{"formula": "tetragonal ordered Ta₀.₈Nb₀.₂Ru", "sg": "P4/mmm, No. 123", "xc": "ML-r2SCAN", "plasma frequency [eV]": 4.94}
{"formula": "cubic CuPtRhZn", "sg": "F4̄3m, No. 216", "case": "Rh diffusing interstitially, path: the easiest", "xc": "ML-r2SCAN on a learned potential's paths", "Em [eV]": 0.50}
{"formula": "monoclinic As₆Ni₂O₂₁Ti₄", "sg": "C2/c, No. 15", "xc": "ML-r2SCAN", "formation energy from the elements [eV/atom]": -2.00}
{"formula": "monoclinic PRuS", "sg": "P2₁, No. 4", "case": "(201̄) face, from the bulk band edges", "xc": "ML-HSE06", "IP [eV]": 5.84}
{"formula": "orthorhombic BaIrO₃", "sg": "Pnma, No. 62", "case": "(Ir_Ba + Ba_Ir) defect complex, charge: 0", "xc": "ML-r2SCAN", "total energy change on exchanging the positions of two nearby atoms [eV]": 4.50}
{"formula": "orthorhombic AgAsSe₃", "sg": "Pbca, No. 61", "xc": "ML-r2SCAN", "ε∞ (r2SCAN)": 8.9}
{"formula": "face-centered cubic Au", "case": "isolated Mn solute atom", "xc": "ML-r2SCAN", "impurity solution energy relative to its pure element [eV]": -0.88}
{"formula": "Ba2AgTaO6", "sg": "Fm-3m", "case": "(111) surface", "xc": "ML-r2SCAN", "IP [eV]": 4.60}